crystal  space group  functional  photovoltaic efficiency limit of a 0.5 μm film from direct optical transitions [%]
HgRb2S4Si  I-42m, No. 121  ML-r2SCAN+rVV10 shifted to the HSE06 gap  1.2
NaSrLi3US6  Pc  ML-r2SCAN shifted to the HSE06 gap  14.3
BeF4Fr2  Pnma, No. 62  ML-r2SCAN shifted to the HSE06 gap  0.1
CuH8ILi6N2  P21/c, No. 14  ML-r2SCAN+rVV10 shifted to the HSE06 gap  0.3
Br6CsCuY  P1, No. 1  ML-r2SCAN+rVV10 shifted to the HSE06 gap  20.7
In2Se5  C2/m  ML-r2SCAN+rVV10 shifted to the HSE06 gap  19.1
C16H18ClN3O  P-1, No. 2  ML-r2SCAN+rVV10 shifted to the HSE06 gap  0.4
K3O3Tc  Cmcm, No. 63  ML-r2SCAN shifted to the HSE06 gap  1.8
BeGeN2  I-42d  ML-r2SCAN shifted to the HSE06 gap  0.0
C13H11ClO5  P-1, No. 2  ML-r2SCAN+rVV10 shifted to the HSE06 gap  1.0
AgCl8FeLi2  P-1, No. 2  ML-r2SCAN+rVV10 shifted to the HSE06 gap  27.5
GaGdO3  P63cm, No. 185  ML-r2SCAN shifted to the HSE06 gap  0.0
Na2VCl8  C2/m  ML-r2SCAN+U+rVV10 shifted to the HSE06 gap  22.0
As4MnNa4Se12Ti  I4/mcm, No. 140  ML-r2SCAN+rVV10 shifted to the HSE06 gap  24.1
Ba2Ga2O6Sr  I4/mmm, No. 139  ML-r2SCAN shifted to the HSE06 gap  2.4
C18H19FO2  P21, No. 4  ML-r2SCAN+rVV10 shifted to the HSE06 gap  0.0
Cl6MgNa2P  I4/mmm, No. 139  ML-r2SCAN+U shifted to the HSE06 gap  4.8
Br2FeH2  Cccm, No. 66  ML-r2SCAN+U+rVV10 shifted to the HSE06 gap  0.4
BaS5Se4  C2/m, No. 12  ML-r2SCAN+rVV10 shifted to the HSE06 gap  23.1
AgF18Ge3Sr2Tl  P-31c, No. 163  ML-r2SCAN shifted to the HSE06 gap  0.0
AcBrF2  P-3m1  ML-r2SCAN+rVV10 shifted to the HSE06 gap  0.0
KRbLi2Si2F12  P-1  ML-r2SCAN shifted to the HSE06 gap  0.0
AsBiO6Sr2  P4mm, No. 99  ML-r2SCAN shifted to the HSE06 gap + spin-orbit coupling  3.2
BaCdO6Si2  Ibam, No. 72  ML-r2SCAN shifted to the HSE06 gap  0.0